Estimates, from a fitted model

Columns: ML-estimated highest phonon frequency [THz]; ML-estimated enthalpy of formation [eV/atom]; ML-estimated thermal conductivity [W/mK]; ML-estimated Debye temperature [K]
Nb₂S₂F₃: 17 -2.3 2.98 327
Cd2MgGe2O7: 24 -2.0 3.38 365
GaBr₀.₈Cl₂.₂ [No. 12]: 13 -1.3 1.39 131
Fe₀.₈₈₃₅Co₀.₀₄₆₅O: 15 -1.5 4.55 463
Cs₂KFeF₆: 15 -2.9 1.38 256
La₂AlN₃: 21 -1.6 3.16 404
Ba2GdSi2O6F3: 29 -3.7 1.63 381
Tl6Sb2I3Br9: 4.9 -0.71 0.265 111
Ho₂Sn₂Te₇: 5.5 -0.8 0.66 169
AgLaO2: 17 -2.4 4.75 250
BaYbO₃: 18 -3.3 3.12 343
Tb6Co6As17: 8.3 -0.79 5.4 327
CuSe₂I: 6.5 -0.19 1.60 170
CdSb2: 5.5 -0.03 2.11 175
VSe₃: 11 -0.62 1.69 213
RbFeAs: 8.7 -0.38 3.80 202